# A fitted model's guesses (not first-principles results)

Q: What does ML-DFT-r2SCAN give for CuGa2(111) surface in #12?
A: The work function is 4.32 eV.

Q: What does ML-DFT-r2SCAN give for In2O(0001) surface in #162?
A: The surface formation energy is 0.26 J m-2.

Task: estimate the ML-DFT-HSE06 result for the (010) surface of Sr4AlRuO8 in Cmmm (from the bulk band edges).
Answer: valence band maximum below the vacuum level 4.41 eV

Task: estimate the ML-r2SCAN+rVV10 result for CaMg3S4(110) surface in #121.
Answer: valence band maximum below the vacuum level 6.12 eV

Task: estimate the ML-r2SCAN+rVV10 result for amorphous La43Se57 (remark: a learned potential made the glass).
Answer: density (d) 5.87 g/cm³

Task: estimate the ML-DFT-r2SCAN result for ordered CdSn0.5Si0.5As2 in #82.
Answer: isotropic average of the lattice thermal conductivity tensor at 300 K without isotopic disorder (phonon Boltzmann equation, r2SCAN meta-GGA) 6.5 W/m·K

Q: What does ML-r2SCAN, quasi-harmonic to first order give for Co4Ni7Cu in #164?
A: The r²SCAN orientation-averaged coefficient of linear thermal expansion at 300 K is 11.8 ×10⁻⁶ K⁻¹.

Q: What does ML-r2SCAN+D3 give for amorphous Sb5Si6Te75Ge14 (remark: a learned potential made the glass)?
A: The form. energy is 0.06 eV atom⁻¹.

Task: estimate the ML-DFT-r2SCAN result for Sc7V2O2 in #44.
Answer: estimated energy gap 0.00 eV

Task: estimate the ML-r2SCAN+rVV10 result for cubic aluminum(111)/cubic hafnium dodecaboride (111), fit 2 (remark: this method failed a lab check).
Answer: ideal work of separation 3.62 J m-2

Q: What does ML-r2SCAN+rVV10 give for Pt3Sn(111) in contact with C54-structured titanium disilicide (001) (remark: this method failed a lab check)?
A: The ideal work of separation is 3.60 J m-2.

Q: What does ML-DFT-r2SCAN give for As4TeSb8 in Cmmm?
A: The shear modulus G is 19.5 GPa.

Task: estimate the ML-DFT-r2SCAN result for BeSi4O9 in #39.
Answer: high-frequency dielectric constant 2.26

Q: What does ML-DFT-r2SCAN give for Ca2SnTe4 in Pnma?
A: The effective mass of a hole (m*_h) is 0.94 m₀.

Task: estimate the ML-DFT-r2SCAN result for amorphous As27Ge8S65 (remark: a learned potential made the glass).
Answer: zero-frequency dielectric constant 7.47

Task: estimate the ML-DFT-r2SCAN result for CaZrLi6 in #123.
Answer: resistivity ρ at 300 K 44.2 uOhm cm